Compound	Symmetry	System	Method	Result
bcc palladium	-	Al at infinite dilution	ML-r2SCAN	heat of solution from its element -2.72 eV
lutetium digermanate	P2<sub>1</sub>	-	ML-r2SCAN	shear modulus 60 GPa